| compound | space group | theory | result |
|---|---|---|---|
| AlZnLiF₆ | P3̄1c | ML-hybrid DFT (HSE06) | high-frequency dielectric constant 2.06 |
| GdWO4 | P21/c | ML-hybrid DFT (HSE06) | high-frequency dielectric constant 5.30 |
| Zn₃Te₂S | P3m1 | ML-DFT (r2SCAN) | clamped-ion permittivity ε∞ computed with the r2SCAN functional 7.10 |
| Al₂YF₉ | P3̄m1 | ML-DFT (r2SCAN) | high-frequency dielectric constant 1.89 |
| Mg₅TeS₄ | I4̄m2 | ML-r2SCAN and r2SCAN+rVV10 | high-frequency dielectric constant 4.14 |
| Li₂CaSiO₄ (lithium calcium orthosilicate) | P3₁21 | ML-DFT (r2SCAN) | high-frequency dielectric constant 2.80 |
| Nb₂ThO₇ | Ibam | ML-DFT (r2SCAN) | clamped-ion permittivity ε∞ computed with the r2SCAN functional 5.33 |
| GaMnBrCl₄ | C2/m | ML-r2SCAN+U and HSE06 | high-frequency dielectric constant 2.95 |
| AlTaO₄ (aluminium tantalate) | C2/m | ML-hybrid DFT (HSE06) | high-frequency dielectric constant 3.49 |
| SmHoAsPO8 | I41/amd | ML-DFT (r2SCAN) | high-frequency dielectric constant 3.27 |
| VLa₃CaO₈ | Cmcm | ML-hybrid DFT (HSE06) | high-frequency dielectric constant 3.69 |
| Zr₃Ga₄O₁₂ | P4/nbm | ML-DFT (r2SCAN) | high-frequency dielectric constant 4.36 |
| CuV₂O₆ (copper(II) metavanadate) | C2/c | ML-r2SCAN+U and HSE06 | high-frequency dielectric constant 3.93 |
| FeZnAlMnO₆ | P1̄ | ML-r2SCAN+U and HSE06 | high-frequency dielectric constant 4.84 |
| Rb2GeCl6 | C2/c | ML-hybrid DFT (HSE06) | high-frequency dielectric constant 2.66 |
| Ga₂Fe₂Se₅ | P3̄m1 | ML-r2SCAN+rVV10 and PBEsol+U | high-frequency dielectric constant 9.7 |
| RuScCaSrO₆ | Fm3̄m | ML-r2SCAN and HSE06 | high-frequency dielectric constant 5.24 |
| KNi(SeO4)2 | P-1 | ML-r2SCAN+U and HSE06 | high-frequency dielectric constant 3.38 |
| CdSc2HfTe6 | P-31m | ML-DFT (r2SCAN) | clamped-ion permittivity ε∞ computed with the r2SCAN functional 12.0 |
| In₆Cd₃SiGe₂P₁₂ | I4̄ | ML-DFT (r2SCAN) | clamped-ion permittivity ε∞ computed with the r2SCAN functional 10.1 |
| Mg2SnGeN4 | Fdd2 | ML-r2SCANh | high-frequency dielectric constant 4.94 |
| Be₇SiN₆ | R3̄m | ML-DFT (r2SCAN) | clamped-ion permittivity ε∞ computed with the r2SCAN functional 4.47 |
| MgZn3Fe4Si8O24 | P-1 | ML-r2SCAN+U and HSE06 | high-frequency dielectric constant 2.95 |
| Co4Nb2O9 | P-3c1 | ML-r2SCAN+U and HSE06 | high-frequency dielectric constant 4.87 |